Estimated by a model fitted to DFT

According to estimated r2SCAN+rVV10, V₂AlC(10-10) [P6₃/mmc]/BaS(100) [Fm-3m] (remark: this method failed a lab check: work of separation) has a work of separation (WoS) of 0.8 J/m². At the estimated r2SCAN+rVV10 level, Pnma PtSi(101) on R3m InSe(0001) (remark: this method failed a lab check: work of separation) shows a work of separation (WoS) of 0.5 J/m². According to estimated r2SCAN+rVV10, IrGe₄(0001) [P3₁21]/TaN(100) [Fm-3m] has a work of separation (WoS) of 2.2 J/m². According to estimated r2SCAN+rVV10, TaS₂(0001) [P6₃/mmc]/WSi₂(001) [I4/mmm] has a work of separation (WoS) of 1.3 J/m². At the estimated r2SCAN+rVV10 level, Ti₃AlC(111) [Pm-3m]/Na(100) [Im-3m] shows a work of separation (WoS) of 1.4 J/m². According to estimated r2SCAN+rVV10, MoSi₂(101) [I4/mmm]/YH₂(111) [Fm-3m] has a work of separation (WoS) of 2.1 J/m². At the estimated r2SCAN+rVV10 level, P4/mmm PdHg(110) on Pmmn Cu3Al(100) shows a work of separation (WoS) of 2.6 J/m². According to estimated r2SCAN+rVV10, Fm-3m Co2MnGe(100) on Fm-3m Rh(100) has a work of separation (WoS) of 5.1 J/m².